Surrogate-model predictions for possibly hypothetical materials (not first-principles results)

In₂AgHg₂Sb₃P₂Se₇ [#2] | ML-r2SCAN shifted to the HSE06 gap | ideal solar cell efficiency for a 0.5 μm thick absorber with direct absorption only 24.8 %
BaPbMg₃F₁₀ [#1] | ML-r2SCAN shifted to the HSE06 gap | ideal solar cell efficiency for a 0.5 μm thick absorber with direct absorption only 0.0 %
K₃LiP₂O₇ [#20] | ML-r2SCAN shifted to the HSE06 gap | ideal solar cell efficiency for a 0.5 μm thick absorber with direct absorption only 0.0 %
SrNa₂F₈ [#12] | ML-r2SCAN+rVV10 shifted to the HSE06 gap | ideal solar cell efficiency for a 0.5 μm thick absorber with direct absorption only 0.7 %